Machine-learning estimates, not calculations

Task: estimate the ML-predicted HSE06 result for a phosphorus atom occupying a tungsten site next to a Be_i interstitial in bulk 2H-WSe2.
Answer: complex binding energy with E_F at mid-gap 1.42 eV

Task: estimate the ML-predicted HSE06 result for N on O's site next to Sn on Ga's site in β-Ga2O3 (space group C2/m).
Answer: binding energy of the +2 complex -0.52 eV

Task: estimate the estimated HSE06 result for the Ga_C-K_i complex in diamond.
Answer: binding energy of the 0 complex 1.26 eV

Task: estimate the ML-estimated HSE06 result for an extra Cl atom between lattice sites directly beside a single O atom replacing N in wurtzite AlN.
Answer: binding energy, neutral complex from neutral partners 3.77 eV

Task: estimate the estimated HSE06 result for a complex of fluorine substituting for oxygen and manganese substituting for hafnium in polar orthorhombic HfO2.
Answer: binding energy of the -2 complex 1.01 eV

Task: estimate the ML-estimated HSE06 hybrid DFT result for Hf on Si's site next to interstitial vanadium (V, which isn't a vacancy) in beta-Si3N4 (space group P63/m).
Answer: pair binding energy for Hf_Si^× + vanadium_i^× ⇌ (Hf_Si–vanadium_i)^× (> 0 is attractive) 0.94 eV

Q: What does estimated HSE06 give for a Sn atom occupying a Ga site next to Ta substituting for Ga in wurtzite GaN?
A: The binding energy (positive if they attract) (Sn_Ga(+1) + Ta_Ga(0) → Sn_Ga–Ta_Ga(+1)) is 0.15 eV.

Task: estimate the ML-estimated HSE06 result for substitutional Zr on the Sr site next to the Si-on-Sr substitution in tetragonal SrTiO3.
Answer: fixed-charge binding energy for Si_Sr(0) + Zr_Sr(0) → Si_Sr–Zr_Sr(0) 0.18 eV

Q: What does ML-predicted HSE06 give for a complex of substitutional Se on the O site and Be on the In sublattice at nearest-neighbour separation in bixbyite In2O3?
A: The E_B (neutral) is 1.53 eV.

Task: estimate the ML-estimated HSE06 result for the Fe_i defect as a nearest neighbour of Re substituting for Mo in molybdenite (MoS2) (space group P63/mmc).
Answer: E_B (neutral) 0.23 eV

Q: What does ML-HSE06 give for a nearest-neighbor pair of interstitial chlorine and a phosphorus atom occupying a silicon site in 4H-SiC (space group P63mc)?
A: The binding energy of the neutral pair is 2.15 eV.

Q: What does ML-HSE06 give for a nearest-neighbor pair of a Mn_i interstitial and a Zr_Si substitution in silicon?
A: The binding energy of the pair in charge state +2 is 0.47 eV.